Typical ML-estimated ionisation energy of GeO: 5.75 eV